Machine-learning estimates, not calculations

{"compound": "wurtzite AlN", "space_group": "P63mc", "system": "Si on the N sublattice directly beside Zr at a site normally held by Al", "method": "surrogate HSE06", "defect-pair binding energy for Si_N(0) + Zr_Al(+1) → Si_N–Zr_Al(+1) [eV]": 0.48}
{"compound": "3C-SiC", "system": "O at an interstitial site immediately neighbouring Be at a site normally held by Si", "method": "surrogate HSE06", "energy released by the reaction Be_Si(-1) + O_i(0) → Be_Si–O_i(-1) [eV]": 1.34}
{"compound": "polar orthorhombic HfO2", "system": "Lu_Hf-F_i complex", "method": "surrogate HSE06", "binding energy (positive if they attract) (Lu_Hf(-1) + F_i(+1) → Lu_Hf–F_i(0)) [eV]": 0.74}
{"compound": "zinc-blende GaP", "system": "C on P's site next to interstitial Mn", "method": "ML-HSE06", "defect-pair binding energy for C_P(-1) + Mn_i(+2) → C_P–Mn_i(+1) [eV]": 1.21}
{"compound": "wurtzite GaN", "system": "nearest-neighbor pair of a hydrogen interstitial and interstitial beryllium", "method": "estimated HSE06", "fixed-charge binding energy (q = +3) [eV]": -0.73}
{"compound": "bixbyite In2O3", "system": "F_O substitution beside Cl replacing an O atom", "method": "surrogate HSE06", "charge-conserving binding energy for Cl_O(+1) + F_O(+1) → Cl_O–F_O(+2) [eV]": -0.27}
{"compound": "ZrO2", "system": "mobile interstitial Sb in the +1 charge state, tetragonal", "method": "estimated r2SCAN", "migration barrier [eV]": 1.24}
{"compound": "rutile TiO2", "system": "C_O-In_Ti complex", "method": "ML-estimated HSE06", "remark": "shallow levels aren't counted", "ε(+3/-2) − E_V [eV]": 2.68}